Estimated by a model fitted to DFT

ML-r²SCAN+rVV10 run on hexagonal MnSb(101̄0) grown on cubic HoRh(110) finished: ideal work of separation = 2.11 J/m^2
ML-r²SCAN+rVV10 run on W(110) on an IrO₂(101) (rutile type) substrate (remark: this method has passed no lab check, and failed one on pairs that react) finished: ideal work of separation = 5.03 J/m^2
ML-r²SCAN+rVV10 run on hexagonal Ti₂GaN(0001) grown on cubic SmRh(110) finished: ideal work of separation = 3.46 J/m^2
ML-r²SCAN+rVV10 run on cubic Ni(110) grown on tetragonal CaMoO₄(112) (remark: this method failed a lab check: work of separation) finished: ideal work of separation = 1.29 J/m^2